* Mg<sub>2</sub>AlCu<sub>8</sub>Pt (space group Cm): ML-r2SCAN meta-GGA estimated band gap 0.00 eV
* melt-quenched amorphous 53.7HfO<sub>2</sub>·22Al<sub>2</sub>O<sub>3</sub>·24.4ZrO<sub>2</sub>: ML-r2SCAN+rVV10 (remark: a learned potential made the glass) formation energy per atom (E<sub>form</sub>) -3.55 eV/atom
* K6NbAs3Se (space group P213), neutral K vacancy, K-rich: ML-r2SCAN+rVV10 formation energy 1.73 eV
* YMg<sub>2</sub>Pt<sub>2</sub> (space group I4/mmm), (101)-oriented surface: ML-r2SCAN meta-GGA surface energy 1.23 J/m²
* film of NiGe(011) (Pnma) on Bi<sub>2</sub>Se<sub>3</sub>(0001) (R-3m): ML-r2SCAN+rVV10 (remark: this method failed a lab check) ideal work of separation 0.61 J/m²
* K<sub>4</sub>Mn<sub>2</sub>O<sub>7</sub> (space group C2/m): ML-r2SCAN+U ΔH<sub>f</sub> -1.79 eV/atom
* Hg2TeI2 (space group I-42d), (211) surface: ML-r2SCAN meta-GGA ionization potential (IP) 5.96 eV
* Si0.5Ge0.5/Si0.71875Ge0.28125 on GaAs(110): ML-HSE06 with spin–orbit coupling (remark: this method failed a lab check) hole barrier from Si<sub>0.5</sub>Ge<sub>0.5</sub> into Si<sub>0.71875</sub>Ge<sub>0.28125</sub> 0.12 eV
* magnesium pyroborate (space group P-1): ML-r2SCAN meta-GGA electron effective mass m* 0.52 m₀
* SrMg<sub>5</sub>Zn<sub>2</sub> (space group Immm): ML-r2SCAN, quasi-harmonic to first order r2SCAN-calculated average linear thermal expansivity at room temperature 19.8 ×10⁻⁶ K⁻¹
* Pb(001)/Sn-terminated CaSnO<sub>3</sub>(010) (orthorhombic perovskite structure) stack: ML-r2SCAN+rVV10 with HSE06 band edges electron barrier height 1.17 eV
* stack with a mixed oxide of boron (75%) and ytterbium (25%) between amorphous SiO<sub>2</sub> and amorphous HfO<sub>2</sub>: ML-r2SCAN meta-GGA (remark: a learned potential made the glass; this method failed a lab check; the HfO2 is largely crystalline) ΔV<sub>th</sub> -0.160 V